At the ML-DFT (r2SCAN) level, La3MnB6Os2Ru3 (P21/m) shows a mean interband ε″ (800–2500 nm) of 29.3.
At the ML-DFT (r2SCAN) level, BaGa<sub>6</sub>CoRe<sub>2</sub>Te<sub>2</sub> (Cmcm) shows a mean interband ε″ (800–2500 nm) of 14.3.
According to ML-DFT (r2SCAN), Ca3MgAl3Ge2 (P-62m) has a mean interband ε″ (800–2500 nm) of 26.3.
According to ML-r²SCAN+rVV10, Sc<sub>5</sub>BiTe<sub>5</sub> (C2/m) has a mean interband ε″ (800–2500 nm) of 5.6.
At the ML-r²SCAN+rVV10 level, SrLa6Te8 (Fm-3m) shows a mean interband ε″ (800–2500 nm) of 1.7.
At the ML-r²SCAN+rVV10 level, SrK<sub>3</sub>Au<sub>4</sub> (Pm-3m) shows a mean interband ε″ (800–2500 nm) of 0.1.
At the ML-DFT (r2SCAN) level, CaSrZnAl (P4mm) shows a mean interband ε″ (800–2500 nm) of 25.2.
According to ML-DFT (r2SCAN), LaSrAl (Pmmn) has a mean interband ε″ (800–2500 nm) of 33.0.
At the ML-DFT (r2SCAN) level, Ca<sub>4</sub>La<sub>2</sub>MgIn<sub>4</sub>Ir (P2/m) shows a mean interband ε″ (800–2500 nm) of 36.9.
At the ML-DFT (r2SCAN) level, V12CoGe5W6 (C2221) shows a mean interband ε″ (800–2500 nm) of 49.7.
At the ML-DFT (r2SCAN) level, LaTi<sub>4</sub>Pd<sub>2</sub> (Immm) shows a mean interband ε″ (800–2500 nm) of 43.8.
According to ML-DFT (r2SCAN), Ag<sub>4</sub>Zn<sub>3</sub>Al<sub>4</sub> (Pmmm) has a mean interband ε″ (800–2500 nm) of 62.2.